| crystal | symmetry | case | functional | remark | donor level (+1/0) above E$_{v}$ [eV] |
|---|---|---|---|---|---|
| NbS$_{2}$Cl$_{2}$ | P-1 | substitutional O impurity at the Cl site | ML-HSE | further charges may be stable | 0.39 |
| Zn$_{4}$MgTe$_{5}$ | I-4m2 | Zn interstitial | ML-HSE | further charges may be stable | 1.49 |
| Ta4Co5As5 | I-4 | Ge on As's site | ML-DD-RSH-CAM | further charges may be stable | 0.66 |
| SrRh2O4 | P21 | interstitial O | ML-HSE | further charges may be stable | 0.27 |
| MgGeO3 | Pmma | O vacancy | ML-DD-RSH-CAM | further charges may be stable | 3.85 |
| W$_{2}$InAgO$_{8}$ | P2/c | H interstitial | ML-HSE | further charges may be stable | 2.75 |
| Sn$_{3}$CeO$_{8}$ | P-1 | missing Sn atom | ML-r²SCAN with HSE06 band edges | further charges may be stable | 1.40 |
| Sn$_{7}$Hf$_{5}$O$_{24}$ | Pmmm | substitutional I impurity at the O site | ML-DD-RSH-CAM | further charges may be stable | 4.63 |
| Cu2FeGeSe4 | Pmn21 | V on Ge's site | ML-r²SCAN with HSE06 band edges | further charges may be stable | 0.21 |
| GaBaF$_{5}$ | P2$_{1}$2$_{1}$2$_{1}$ | substitutional Si impurity at the Ga site | ML-HSE | further charges may be stable | 7.01 |
| La2Hf2O7 | Fd-3m | Nb on Hf's site | ML-r²SCAN with HSE06 band edges | further charges may be stable | 4.16 |
| WSrO$_{4}$ | P4/nbm | substitutional Cl impurity at the O site | ML-HSE | further charges may be stable | 3.63 |
| FePS | P21/c | interstitial H | ML-r²SCAN with HSE06 band edges | further charges may be stable | 0.96 |
| Bi$_{2}$Te$_{2}$Se | R-3m | substitutional F impurity at the Se site | ML-DD-RSH-CAM | further charges may be stable | 0.65 |
| Bi3O2S2I | P4mm | Bi vacancy | ML-r²SCAN with HSE06 band edges | further charges may be stable | 0.52 |
| Rh2O3(II)-type In$_{2}$O$_{3}$ | - | substitutional Mn impurity at the In site | ML-r²SCAN with HSE06 band edges | further charges may be stable | 1.83 |